Estimated by a model fitted to DFT

[ML-predicted HSE06] rhombohedral LaAlO3 (R-3c), nearest-neighbour configuration of Ge occupying one Al site and the Al_La substitutional defect: binding energy (positive if they attract) (Al_La(0) + Ge_Al(+1) → Al_La–Ge_Al(+1)) = 0.14 eV
[surrogate HSE06] zinc-blende GaP, Co atom at an interstitial site in charge state 0: migration energy = 0.37 eV
[surrogate HSE06] bulk 2H-WSe2, O occupying one Se site in the first coordination shell of one Ca atom in place of a host W atom (remark: shallow levels aren't counted): ε(0/-1) measured down from the conduction band edge = 1.05 eV
[ML-estimated HSE06] β-Ga2O3, complex of substitutional Sc on the Ga site and Mo at a site normally held by Ga at nearest-neighbour separation (remark: shallow levels aren't counted): ε(+1/0) referenced to the valence band edge = 3.13 eV
[estimated HSE06] α-Al2O3, Se substituting for O and one F atom in place of a host O atom side by side (remark: shallow levels aren't counted): transition level below conduction band (+4/+3) = 8.04 eV
[surrogate HSE06] β-Si3N4, C on the Si sublattice next to an interstitial Cr atom (remark: shallow levels aren't counted): (-1/-2) level measured from the valence band maximum = 4.62 eV
[estimated HSE06] cubic GaAs, O at a site normally held by As as a nearest neighbour of the Li interstitial: Fermi-level-dependent binding energy at the valence band's top = -0.14 eV
[ML-estimated HSE06] quartz (SiO2) (P3221), nearest-neighbor pair of substitutional Sc on the Si sublattice and As substituting for O: binding energy of the complex formed via As_O(0) + Sc_Si(-1) → As_O–Sc_Si(-1) = 0.57 eV